Estimates for ideal, clean interfaces

hexagonal Co(0001)/tetragonal BiOI(001) interface | ML-r²SCAN+rVV10 (remark: this method failed a lab check: work of separation) | W_sep 0.55 J/m2